Estimated by a model fitted to DFT

At the estimated r²SCAN+rVV10 level, ThP (100) [Fm-3m]/Co<sub>2</sub>MnSn (100) [Fm-3m] shows a work of separation per unit area of 3.48 J m-2.
At the estimated r²SCAN+rVV10 level, CuMnAs (001) [P4/nmm]/Ti<sub>6</sub>Ge<sub>5</sub> (010) [Ibam] shows a work of separation per unit area of 3.02 J m-2.
At the estimated r²SCAN+rVV10 level, Pb (111) on a Mo<sub>2</sub>B (101) substrate (remark: this method has passed no lab check, and failed one on pairs that react) shows an interface separation energy of 2.31 J m-2.
At the estimated r²SCAN+rVV10 level, KCl (100) [Fm-3m]/TiO<sub>2</sub> (100) [P4<sub>2</sub>/mnm] shows a work of separation per unit area of 0.36 J m-2.
According to estimated r²SCAN+rVV10, W (110) on a MgWO<sub>4</sub> (−111) substrate (remark: this method failed a lab check: a work of adhesion's change between two substrates) has an interface separation energy of 1.86 J m-2.
According to estimated r²SCAN+rVV10, PtSe<sub>2</sub> (0001) [P-3m1]/AgInO<sub>2</sub> (01-12) [R-3m] (remark: this method failed a lab check: work of separation) has a work of separation per unit area of 0.57 J m-2.
According to estimated r²SCAN+rVV10, Hf (0001) [P6<sub>3</sub>/mmc]/Cu<sub>3</sub>Au (111) [Pm-3m] has a work of separation per unit area of 3.92 J m-2.
According to estimated r²SCAN+rVV10, RuAl (110) on a SrSnO<sub>3</sub> (001) substrate (remark: this method failed a lab check: a work of adhesion's change between two substrates) has an interface separation energy of 2.36 J m-2.
According to estimated r²SCAN+rVV10, Pnma PdSi(101) on F-43m GaSb(100) (remark: this method failed a lab check: work of separation) has a work of separation per unit area of 1.35 J m-2.
At the estimated r²SCAN+rVV10 level, Cu<sub>2</sub>SnTe<sub>3</sub> (010) [Imm2]/NaN<sub>3</sub> (01-12) [R-3m] (remark: this method failed a lab check: work of separation) shows a work of separation per unit area of 0.2 J m-2.
According to estimated r²SCAN+rVV10, YI<sub>3</sub> (0001) [R-3]/BN (0001) [P6<sub>3</sub>/mmc] has a work of separation per unit area of 0.24 J m-2.
At the estimated r²SCAN+rVV10 level, TiRe (100) [Pm-3m]/WC (11-20) [P-6m2] shows a work of separation per unit area of 5.73 J m-2.